Machine-learning estimates, not calculations

a L12 ThRh3(100)/tetragonal PrOCl(001) stack was studied in ML-predicted r2SCAN+rVV10 (remark: this method failed a lab check: work of separation), where its ideal work of separation (W_sep) equals 1.08 J/m2. a monoclinic HfO2(10-1)/β-CdUO4(010) stack was studied in ML-predicted r2SCAN+rVV10, where its ideal work of separation (W_sep) equals 1.2 J/m2. a cubic V3Sb(111)/trigonal Sc2C(0001) stack was studied in ML-predicted r2SCAN+rVV10, where its ideal work of separation (W_sep) equals 2.71 J/m2. Within ML-predicted r2SCAN+rVV10, a hexagonal Ta4AlC3(0001)/C54 RuAl2(001) stack (remark: this method failed a lab check: work of separation) is found to have an ideal work of separation (W_sep) of 4.43 J/m2. Within ML-predicted r2SCAN+rVV10, a cubic CoAl(110)/orthorhombic InS(010) stack (remark: this method failed a lab check: work of separation) is found to have an ideal work of separation (W_sep) of 2.08 J/m2. Pm-3m Fe4N(100) on P21212 Pd7Se4(010) was studied in ML-predicted r2SCAN+rVV10, where its ideal work of separation (W_sep) equals 3.59 J/m2. Within ML-predicted r2SCAN+rVV10, a face-centered cubic Pd(100)/cubic Si(100) stack (remark: this method failed a lab check: work of separation) is found to have an ideal work of separation (W_sep) of 5.23 J/m2. Within ML-predicted r2SCAN+rVV10, R-3m Bi3Se4(0001) on Pm-3m NdB6(111) is found to have an ideal work of separation (W_sep) of 0.61 J/m2. Cmc21 K2Se3(010) on Pbcn Rh2O3(100) was studied in ML-predicted r2SCAN+rVV10, where its ideal work of separation (W_sep) equals 1.53 J/m2. Within ML-predicted r2SCAN+rVV10, a tetragonal InBi(001)/orthorhombic Ag2BaSnS4(001) stack (remark: this method failed a lab check: work of separation) is found to have an ideal work of separation (W_sep) of 0.47 J/m2. P63/mmc InSe(0001) on I41/amd ScVO4(100) was studied in ML-predicted r2SCAN+rVV10, where its ideal work of separation (W_sep) equals 0.28 J/m2. Within ML-predicted r2SCAN+rVV10, a SnSe(100) [Pnma]/t-ZrO2(001) stack is found to have an ideal work of separation (W_sep) of 0.35 J/m2.